Output of a DFT surrogate for real and hypothetical materials:

lithium magnesium fluoride (LiMgF$_{3}$) (#140) / ML-r2SCAN+U / hole mass (in the ab plane) 6.8 m_e
rubidium indium niobium chloride (Rb$_{4}$InNbCl$_{12}$) (#123) / ML-r2SCAN+rVV10 / hole mass (in the ab plane) 2.21 m_e
rubidium lithium gallium fluoride (Rb$_{2}$LiGa$_{3}$F$_{12}$) (#166) / ML-r²SCAN / hole mass (in the ab plane) 13.9 m_e
calcium technetium gold oxide (Ca$_{5}$Tc$_{2}$Au$_{6}$O$_{20}$) (#88) / ML-r²SCAN / hole mass (in the ab plane) 11.8 m_e
Na$_{2}$GaBO$_{4}$ (#82) / ML-r²SCAN / hole mass (in the ab plane) 5.0 m_e
beryllium zinc selenide (BeZnSe$_{2}$) (#115) / ML-r²SCAN / hole mass (in the ab plane) 0.55 m_e
BeNiOS (#129) / ML-r²SCAN / hole mass (in the ab plane) 0.62 m_e
Ba$_{3}$SrMn$_{2}$Pt$_{2}$O$_{12}$ (#148) / ML-r2SCAN+U / hole mass (in the ab plane) 5.9 m_e
TlSrSI (R3m) / ML-r2SCAN+rVV10 / hole mass (in the ab plane) 1.19 m_e
CoMn2O6 (P-31m) / ML-r2SCAN+U+rVV10 / hole mass (in the ab plane) 3.4 m_e
Ge$_{3}$(AsO$_{4}$)F$_{3}$ (#146) / ML-r²SCAN / hole mass (in the ab plane) 5.9 m_e
thallium cadmium manganese fluoride (Tl$_{3}$Cd$_{2}$MnF$_{9}$) (#164) / ML-r2SCAN+U / hole mass (in the ab plane) 3.05 m_e